Predictions of a model fitted to DFT

ZrFeBN in I4/mmm, No. 139; ML-r2SCAN; interband ε2 (0.5 eV): 29
Cs3Ir2Br6Cl6 in P-31m, No. 162; ML-r²SCAN+rVV10; density: 4.8 g/cm³
HfGeS3 in Pnma, No. 62; ML-r²SCAN+rVV10; Poisson ratio: 0.23
ScPt7Si2 in I4/mmm; ML-r2SCAN; elastic constant (C12): 203 GPa
Ni2SiSn in Fm-3m; ML-r2SCAN; mean interband ε2 from 800 to 2500 nm: 22
RbNaTe (rubidium sodium telluride) in P4/nmm, No. 129, nitrogen on the tellurium site (NTe); ML-r²SCAN+rVV10 with HSE06 band edges (remark: further charges may be stable); transition level below conduction band (0/-1): 0.4 eV
AgInO(AsO4) in P212121, No. 19, 300 K; ML-r2SCAN; tunnelling percent of conductivity: 15
Au(001) on BeO(11−20); ML-r²SCAN+rVV10; spacing: 2.7 Å
barium metavanadate in P212121, No. 19, 300 K; ML-r2SCAN; frequency below which heat is carried (50%): 58 cm-1
In7GaO12 in C2/c, interstitial H, in the growth that favours it most; ML-r²SCAN with HSE06 band edges (remark: further charges may be stable); formation energy with Fermi level at valence band top (charge +1): -1.9 eV
I41/amd Mg2NF(001) on Fd-3m ZnAl2O4(100); ML-r²SCAN+rVV10; interface dipole: -2.2 eV
Sc-Ag-Zn compound Sc3Ag2Zn2 in Pm-3m, No. 221; ML-r2SCAN; interband ε2 (0.5 eV): 58
Hf3TaC2N2 in R-3m; ML-r2SCAN; lowest plasma frequency: 6.4 eV
CsSbO2 in C2/c, at 300 K; ML-r2SCAN; median lifetime (heat carriers): 4 ps
CsPuBr5 (cesium plutonium bromide) in C2/c, No. 15; ML-r²SCAN+rVV10 shifted to the HSE06 gap; efficiency of an ideal solar cell 0.5 μm thick by direct absorption: 21 %
LiBeP in P21/c; ML-r2SCAN; elastic constant (C13): 25 GPa
B–Ga–Zn–O glass (21 at.% B, 14.4 at.% Ga, 5.8 at.% Zn and 58.8 at.% O); ML-r²SCAN+rVV10 (remark: a learned potential made the glass); mean coordination of the cations: 3.8
Ra2SiO4 in P21/c, interstitial H, in the growth that favours it most; ML-r²SCAN with HSE06 band edges (remark: further charges may be stable); formation energy with Fermi level at valence band top (charge +1): -1.9 eV
Mo-Ni compound Mo2Ni3 in P63/mcm, No. 193; ML-r²SCAN+rVV10; density: 10 g/cm³
Zr-Ta-Co compound Zr2TaCo2 in Immm, No. 71; ML-r2SCAN; largest atomic moment: 0.5 μB
Sc6NbSn2Te2SO3 in C2/m, neutral Sc vacancy, Sc-rich; ML-r²SCAN+rVV10; unrelaxed formation energy: 3.2 eV
BaO(100)/CaZn2As2(0001); ML-r²SCAN+rVV10 with HSE06 band edges; conduction offset (film less substrate): -0.3 eV
NaCaBa2(BO3)2F in Cc, No. 9; ML-r²SCAN shifted to the HSE06 gap; onset of direct absorption at 1 per μm: 6.6 eV
CoMoB glass (atomic ratio Co:Mo:B = 67:10:23); ML-r2SCAN (remark: a learned potential made the glass); mean coordination: 12